formula; symmetry; case; method; remark; result
Sr₃Si on top of a-ZrO₂; -; -; ML-r2SCAN; a learned potential made the glass; unrelaxed W_sep 2.99 J/m2
Cd₃Cr₉S₁₅Te; #1; Te vacancy diffusion, ion charge: 2, path: the easiest; ML-HSE06 on a learned potential's paths; -; migration barrier Em 1.66 eV
ScZrP2; P4/nmm; -; ML-r2SCAN+rVV10; -; shear modulus 81 GPa
orthorhombic Sr₃Sn₂O₇(100) deposited on rhombohedral LiCoO₂(10-14), fit 2; -; -; ML-r2SCAN+rVV10; this method failed a lab check; work of separation 1.45 J/m2
MoRh₃ in contact with GaN(000-1); -; -; ML-r2SCAN with HSE06 band edges; this method failed a lab check; barrier height ΦBn 1.35 eV
InP/Al₀.₃₇₅In₀.₆₂₅As heterojunction, strained to GaSb (001); -; -; ML-HSE06 with spin–orbit coupling; this method failed a lab check; barrier height for holes going from InP to In₀.₆₂₅Al₀.₃₇₅As -0.17 eV
Cl₅CsK₂Mn; #140; -; ML-r2SCAN+U; -; E_form -2.08 eV per atom
Hg₂Se₃Zn; #44; (013) facet; ML-r2SCAN+rVV10; -; E_vac − EF 5.26 eV
HfP₃Y₂; #139; -; ML-r2SCAN; -; incompressibility 109 GPa
NiAl(110) on HfSi2(111) (C49 structure); -; -; ML-r2SCAN+rVV10; this method failed a lab check; work of separation 2.51 J/m2
HfO₄V; #11; (011) facet; ML-r2SCAN+rVV10; -; ionization potential 5.27 eV
CaIr₂Nb₂; #139; neutral missing Nb atom (VNb), under niobium-rich conditions; ML-r2SCAN; -; ΔEf 2.42 eV
β-Al₀.₂₅In₀.₂₅Ga₁.₅O₃/β-AlGa₀.₇₅In₀.₂₅O₃ heterojunction, strained to β-AlGaO₃ (001); -; -; an ML model of a dielectric-dependent hybrid with spin–orbit coupling; this method failed a lab check; barrier height for electrons going from β-Al₀.₂₅In₀.₂₅Ga₁.₅O₃ to β-AlIn₀.₂₅Ga₀.₇₅O₃ 0.57 eV
Nb₅SiZr; #51; -; ML-r2SCAN; -; E_form -0.24 eV per atom
Ge₉Rh; #2; -; ML-r2SCAN+rVV10; -; E_form -0.03 eV per atom
cubic Mg₂Ge(110) deposited on trigonal Er₂O₂Se(0001); -; -; ML-r2SCAN+rVV10; this method failed a lab check; work of separation 0.77 J/m2
Al₂Lu₃O₁₂Sc₃; #230; neutral missing O atom (VO), under oxygen-rich conditions; ML-r2SCAN; -; ΔEf 6.68 eV
NbSn₂ in contact with α-Ga₂O₃(0001); -; -; ML-r2SCAN with HSE06 band edges; this method failed a lab check; barrier height ΦBn 1.13 eV
Ga₀.₇₅Al₀.₂₅As/InP₀.₃₁₂₅As₀.₆₈₇₅ heterojunction, strained to InP (001); -; -; ML-HSE06 with spin–orbit coupling; this method failed a lab check; barrier height for electrons going from Al₀.₂₅Ga₀.₇₅As to InAs₀.₆₈₇₅P₀.₃₁₂₅ -0.45 eV
Cu; Fm-3m; dilute La solute; ML-r2SCAN; -; solution energy relative to the elemental solute 2.32 eV
CaSnO3; I4/mcm; Ca and Sn on each other's sites, charge: 0; ML-r2SCAN; -; E_f (close antisite pair) 2.55 eV
Nb₂O₈Rb₃Y; #164; -; ML-HSE06; -; predicted band-gap energy 5.91 eV
Te in Ru at 650 K; -; -; ML-r2SCAN; -; intergranular segregation free energy -1.01 eV
ZrN in contact with InGaAs₂(001); -; -; ML-r2SCAN; -; specific interfacial energy 1.32 J/m2
Ba₂N₆W₂Zr; #166; -; ML-r2SCAN; -; hole effective mass 1.09 m₀
AlMo₂S₂Se; #9; -; ML-r2SCAN+rVV10; -; E_form -0.77 eV per atom
Cr₇Ta₃; #12; -; ML-r2SCAN; -; predicted band-gap energy 0.00 eV
La18In3Ge4P2; P42/mmc; -; ML-r2SCAN; -; plasma energy ħω_p 1.76 eV
Zn2Al2Se5; P21; (001) surface, from the bulk band edges; ML-r2SCAN; -; ionization potential 6.34 eV
K3Sm6Er3Ge4Sb12Au10; I-42d; Au migration by the interstitial mechanism, path: the easiest; ML-HSE06 on a learned potential's paths; -; migration barrier Em 0.49 eV
rhombohedral GaF₃(0001) deposited on α-Cr₂O₃(0001), fit 2; -; -; ML-r2SCAN+rVV10; this method failed a lab check; work of separation 2.21 J/m2
Y2In on Si(001), with segregated Ge; -; -; ML-r2SCAN with HSE06 band edges; this method failed a lab check; barrier height ΦBn 0.12 eV